# Output of a DFT surrogate for possibly hypothetical materials

At the ML-r2SCAN+rVV10 level, the I4̄2d ZnSnP₂ (110)/Fdd2 Au₂O₃ (110) interface (remark: this method failed a lab check) shows a work of separation W_sep of 3.2 J/m2. According to ML-r2SCAN+rVV10, LiSn₂IBr₄ [C2/m] has an estimated band gap of 2.4 eV. At the ML-r²SCAN level, the Ag–Sb antisite pair in Ag₃SbS₄ [I4̄2m] (charge: 0) shows a ΔE for site exchange of a nearby atom pair of 2.4 eV. According to ML-r2SCAN+rVV10, TlHg₃Zn₃GeSb₃Se₁₂ [R3] (temperature: 300) has an isotope-pure κph at T = 300 K, averaged over directions (BTE, r2SCAN) of 0.29 W/(m·K). At the ML-r2SCAN+rVV10 level, a Pt (111) coating on TaN-terminated TaN (0001) (ε-TaN type) (remark: this method failed a lab check) shows a work of separation W_sep of 2.6 J/m2. At the ML-HSE level, amorphous As24Ge5Si9Se62 (remark: a learned potential made the glass) shows an estimated gap without tail states of 2.4 eV. According to ML-r²SCAN, a-W₆₃P₂₉B₈ (remark: a learned potential made the glass; the modulus is about 15% above a fully relaxed glass's) has an E-modulus of 218 GPa. According to ML-r²SCAN, BaZn₂V₂O₈ [P3̄] has an average electron effective mass of 8 m₀. At the ML-HSE06 + spin-orbit coupling level, the Zn₀.₆₈₇₅Mg₀.₃₁₂₅Se₀.₈₁₂₅Te₀.₁₈₇₅/GaPSb (Sb content 37.5%) heterojunction, (001) orientation, at the in-plane lattice constant of InP (remark: this method failed a lab check) shows a CBO (GaP₀.₆₂₅Sb₀.₃₇₅ − Zn₀.₆₈₇₅Mg₀.₃₁₂₅Se₀.₈₁₂₅Te₀.₁₈₇₅) of -0.1 eV. According to ML-RPBE, the (100) surface of Zr2Mn3Al [C2/m] has an energy of hydrogen adsorption with the revised Perdew–Burke–Ernzerhof (RPBE) functional of -0.8 eV. At the ML-r2SCAN+rVV10 level, Eu₃Y₂Se₃SF₄(101) surface [I4/mmm] shows an electron work function of 2.8 eV. At the ML-r2SCAN+rVV10 with HSE06 band edges level, the Fd3̄m LaMg₂ (100)/I4̄2m Zr₃GeO₈ (001) interface (remark: this method failed a lab check) shows a φBn of 1.0 eV. According to ML-r2SCAN+rVV10, LiTaCoGa [F4̄3m] has a shear modulus μ of 108 GPa. At the ML-r2SCAN+rVV10 level, the C2/m HgCdO₂ (111̄)/Fd3̄m Ge (110) interface, coincidence cell 2 (remark: this method failed a lab check) shows a work of separation W_sep of 1.3 J/m2. According to ML-r2SCAN+rVV10 with HSE06 band edges, the P3̄1m Ta₂N (101̄0)/I4₁/amd ThSiO₄ (110) interface (remark: this method failed a lab check) has a φBn of 1.9 eV. At the ML-r2SCAN+U level, the (110) surface of Tl2CdMnF6 [Fm-3m] shows a surface energy per unit area of 0.4 J/m2.